ML estimates for real and hypothetical materials:

HfRuS8Y2 (space group Cmmm) by ML-r²SCAN -> conduction-band density-of-states effective mass 3.3 m_0
BiCs4O12Rb3 (space group Im-3m) by ML-r²SCAN -> conduction-band density-of-states effective mass 2.46 m_0
C3H5PO2SZn (space group P212121) by ML-r2SCAN+rVV10 -> conduction-band density-of-states effective mass 2.9 m_0
Br4CaRb2 (space group Pbam) by ML-r2SCAN+rVV10 -> conduction-band density-of-states effective mass 0.36 m_0
GeO5Sc2 (space group R-3) by ML-r²SCAN -> conduction-band density-of-states effective mass 4.7 m_0
LiCoHP2O7 (space group P1) by ML-r2SCAN+U -> conduction-band density-of-states effective mass 25.1 m_0
Al12Ba3Se20 (space group R32) by ML-r²SCAN -> conduction-band density-of-states effective mass 1.41 m_0
F12H12O2Ra3 (space group P-1) by ML-r2SCAN+rVV10 -> conduction-band density-of-states effective mass 0.52 m_0
Bi2CsO6V (space group Cc) by ML-r²SCAN -> conduction-band density-of-states effective mass 4.1 m_0
Ba3F12In2 (space group P4/mbm) by ML-r²SCAN -> conduction-band density-of-states effective mass 0.61 m_0
C4H8F2O2Zn (space group P21/c) by ML-r2SCAN+rVV10 -> conduction-band density-of-states effective mass 1.17 m_0
Be3O20Si4Sr9 (space group R3m) by ML-r²SCAN -> conduction-band density-of-states effective mass 0.49 m_0